Estimates, from a fitted model

ML-estimated heat of formation [eV/atom]:
ZnFe$_3$: -0.01
Ge3Ru: -0.20
CdP$_2$H$_{24}$O$_{18}$: -1.29
RhPdTa: -0.50
AgTe$_2$: -0.05
InCsCl$_4$: -1.73
Mo$_{0.63}$Pt$_{1.37}$: -0.27
Ag$_2$InNdTe$_4$: -0.70
MoZn$_3$P$_6$O$_{21}$: -2.29
BiCo (P6$_3$/mmc): 0.10
ZrGe$_3$: -0.53
Cu$_3$Ta$_4$O$_{13}$: -2.42
CuLi$_9$As$_3$O$_{13}$: -2.03
Cl$_4$Na$_6$O: -1.94
WLi$_3$N$_3$: -0.76
Ag$_3$As (trisilver arsenide): 0.03